# Neural-network predictions for known or invented materials

orthorhombic Ca₂Ir₃Ge₅ [Ibam] by ML-r2SCAN meta-GGA -> plasma frequency 2.5 eV
CsNaAg2Cl4 [I222] by ML-HSE06 hybrid DFT -> predicted band gap E_g 3.1 eV
monoclinic Ca₂TiTaO₆ [C2/m] by ML-r2SCAN+U -> predicted band gap E_g 0.9 eV
rhombohedral Mg₃Zn₂As₂Se₂ [R3̄m] by ML-r2SCAN+rVV10 -> modulus of elasticity in shear 39 GPa
trigonal IrGe₄(101̄1) on top of monoclinic Ga₄GeO₈(201̄) by ML-r2SCAN+rVV10 with HSE06 band edges (remark: this method failed a lab check) -> electron Schottky barrier 0.0 eV
tetragonal MgPd₂Ta [P4/mmm] by ML-r2SCAN meta-GGA -> E_form -0.5 eV atom⁻¹
(203)-oriented monoclinic AgBiGe₂Se₄ surface [Cm] by ML-r2SCAN meta-GGA -> E_surf 0.3 J m⁻²
(013)-oriented monoclinic Gd₂Ga₂As₃O surface [P2₁/m] by ML-r2SCAN meta-GGA -> E_surf 0.7 J m⁻²
Cs4CeDy2BiS8 [C2/m], (20-1) surface by ML-r2SCAN meta-GGA -> E_surf 0.4 J m⁻²
interface of AgTaO₃ with PbTiO₃, coherently strained to (001)-oriented PbHf₀.₇₅Ti₀.₂₅O₃ by an ML model of a dielectric-dependent hybrid with spin–orbit coupling (remark: this method failed a lab check) -> band offset VBM(AgTaO₃) − VBM(PbTiO₃) -0.5 eV
(0001)-oriented trigonal VWReB₆ surface [P3m1] by ML-RPBE -> ΔE_H (RPBE) -0.6 eV
(110)-oriented orthorhombic DyNaO₃ surface [Pmn2₁] by ML-r2SCAN meta-GGA (remark: 4f levels left out) -> VBM depth below vacuum 4.1 eV
Ti2Te4Cu3 [C2/m] by ML-r2SCAN meta-GGA -> plasma frequency 1.5 eV
orthorhombic RbNa₈Ga₃P₆ [Pnma] by ML-r2SCAN+D4 -> bulk modulus B 32 GPa
CsTh2Sb3 [P-3m1], neutral Cs vacancy, Cs-rich by ML-r2SCAN+rVV10 -> defect formation energy 2.4 eV
rhombohedral Sn₂BiS [R3̄m] by ML-r2SCAN+rVV10 -> predicted band gap E_g 0.0 eV
tetragonal BaAgTeF [P4/nmm] by ML-r2SCAN meta-GGA -> predicted band gap E_g 2.1 eV
R-3 MgPdF6(01-12) on Pnma SrCaSn(101), fit 2 by ML-r2SCAN+rVV10 (remark: this method failed a lab check) -> interface separation energy 4.3 J m⁻²
glassy silicon aluminum lithium oxide (Si₀.₆Al₀.₃₁Li₀.₀₉O₁.₇₁) by ML-r2SCAN+rVV10 (remark: a learned potential made the glass) -> density 2.4 g cm⁻³
cubic antiperovskite Na₃OCl(100)/cubic BaZrO₃(110) junction by ML-r2SCAN+rVV10 (remark: this method failed a lab check) -> interface separation energy 1.2 J m⁻²
CoAl(110) on Li2O(111) (antifluorite structure) by ML-r2SCAN+rVV10 with HSE06 band edges -> electron Schottky barrier 5.3 eV
Ge20Si3 [Pm-3n] by ML-r2SCAN meta-GGA (remark: without LO-TO splitting) -> highest Γ-point phonon frequency 378 cm-1
ScNi₂Ga in contact with GaSb(001) by ML-r2SCAN meta-GGA -> specific interface energy γ_i 0.3 J m⁻²
triclinic YAsS₄ [P1̄] by ML-r2SCAN+rVV10 (remark: without LO-TO splitting) -> highest Γ-point phonon frequency 456 cm-1